a-SiO2/a-HfO2 interface with Ac–Sc oxide interlayer (cation ratio 75:25) by ML-r²SCAN (remark: a learned potential made the glass; this method failed a lab check; the HfO2 is largely crystalline) => gate threshold voltage shift -0.52 V
amorphous SiO2/HfO2 with an oxide layer of 75% Li and 25% Gd by ML-r²SCAN (remark: a learned potential made the glass; this method failed a lab check; the HfO2 is largely crystalline) => gate threshold voltage shift -0.77 V
amorphous SiO2/HfO2 with an oxide layer of 75% Ti and 25% Ca by ML-r²SCAN (remark: a learned potential made the glass; this method failed a lab check; the HfO2 is largely crystalline) => gate threshold voltage shift -0.27 V
a-SiO2/a-HfO2 interface with Mo–Pm oxide interlayer (cation ratio 50:50) by ML-r²SCAN (remark: a learned potential made the glass; this method failed a lab check; the HfO2 is largely crystalline) => gate threshold voltage shift -0.35 V
a-SiO2/a-HfO2 interface with Ce–Gd oxide interlayer (cation ratio 75:25) by ML-r²SCAN (remark: a learned potential made the glass; this method failed a lab check; the HfO2 is largely crystalline) => gate threshold voltage shift -0.48 V
a-SiO2/a-HfO2 interface with Ho–Al oxide interlayer (cation ratio 75:25) by ML-r²SCAN (remark: a learned potential made the glass; this method failed a lab check; the HfO2 is largely crystalline) => gate threshold voltage shift -0.26 V
a-SiO2/a-HfO2 interface with Li–Zr oxide interlayer (cation ratio 50:50) by ML-r²SCAN (remark: a learned potential made the glass; this method failed a lab check; the HfO2 is largely crystalline) => gate threshold voltage shift -0.56 V
a-SiO2/a-HfO2 interface with Th–Li oxide interlayer (cation ratio 75:25) by ML-r²SCAN (remark: a learned potential made the glass; this method failed a lab check; the HfO2 is largely crystalline) => gate threshold voltage shift -0.59 V
a-SiO2/a-HfO2 interface with Po–Nd oxide interlayer (cation ratio 50:50) by ML-r²SCAN (remark: a learned potential made the glass; this method failed a lab check; the HfO2 is largely crystalline) => gate threshold voltage shift -0.78 V
amorphous SiO2/HfO2 with a mixed-oxide dipole layer (50% Ga, 50% U, 3.6×10¹⁴ cations/cm²) by ML-r²SCAN (remark: a learned potential made the glass; this method failed a lab check; the HfO2 is largely crystalline) => gate threshold voltage shift -0.03 V
a-SiO2/a-HfO2 interface with Ho–Ta oxide interlayer (cation ratio 50:50) by ML-r²SCAN (remark: a learned potential made the glass; this method failed a lab check; the HfO2 is largely crystalline) => gate threshold voltage shift -0.15 V
a-SiO2/a-HfO2 interface with Eu–Y oxide interlayer (cation ratio 75:25) by ML-r²SCAN (remark: a learned potential made the glass; this method failed a lab check; the HfO2 is largely crystalline) => gate threshold voltage shift -0.40 V
ThO_x-inserted amorphous SiO2/HfO2 at a cation dose of 3.6×10¹⁴ cm⁻² by ML-r²SCAN (remark: a learned potential made the glass; this method failed a lab check; the HfO2 is largely crystalline) => gate threshold voltage shift -0.41 V
a-SiO2/a-HfO2 interface with Sn–La oxide interlayer (cation ratio 50:50) by ML-r²SCAN (remark: a learned potential made the glass; this method failed a lab check; the HfO2 is largely crystalline) => gate threshold voltage shift -0.36 V
amorphous SiO2/HfO2 with an oxide layer of 50% Eu and 50% Rb by ML-r²SCAN (remark: a learned potential made the glass; this method failed a lab check; the HfO2 is largely crystalline) => gate threshold voltage shift -1.30 V
a-SiO2/a-HfO2 interface with Te–Po oxide interlayer (cation ratio 75:25) by ML-r²SCAN (remark: a learned potential made the glass; this method failed a lab check; the HfO2 is largely crystalline) => gate threshold voltage shift -0.96 V
a-SiO2/a-HfO2 interface with Ti–Al oxide interlayer (cation ratio 75:25) by ML-r²SCAN (remark: a learned potential made the glass; this method failed a lab check; the HfO2 is largely crystalline) => gate threshold voltage shift 0.01 V
amorphous SiO2/HfO2 with an oxide layer of 50% Eu and 50% Po by ML-r²SCAN (remark: a learned potential made the glass; this method failed a lab check; the HfO2 is largely crystalline) => gate threshold voltage shift -0.78 V
a-SiO2/a-HfO2 interface with Tb–Ti oxide interlayer (cation ratio 50:50) by ML-r²SCAN (remark: a learned potential made the glass; this method failed a lab check; the HfO2 is largely crystalline) => gate threshold voltage shift -0.21 V
amorphous SiO2/HfO2 with an oxide layer of 75% Ca and 25% Dy by ML-r²SCAN (remark: a learned potential made the glass; this method failed a lab check; the HfO2 is largely crystalline) => gate threshold voltage shift -0.77 V
a-SiO2/a-HfO2 interface with Gd–Sm oxide interlayer (cation ratio 50:50) by ML-r²SCAN (remark: a learned potential made the glass; this method failed a lab check; the HfO2 is largely crystalline) => gate threshold voltage shift -0.48 V
a-SiO2/a-HfO2 interface with Gd–Nd oxide interlayer (cation ratio 75:25) by ML-r²SCAN (remark: a learned potential made the glass; this method failed a lab check; the HfO2 is largely crystalline) => gate threshold voltage shift -0.48 V
amorphous SiO2/HfO2 with an oxide layer of 75% Bi and 25% Nb by ML-r²SCAN (remark: a learned potential made the glass; this method failed a lab check; the HfO2 is largely crystalline) => gate threshold voltage shift -0.58 V